| formula | method | remark | electron injection barrier [eV] |
|---|---|---|---|
| Ni on ZnO(10-10) | ML-r²SCAN with HSE06 band edges | this method failed a lab check | 0.24 |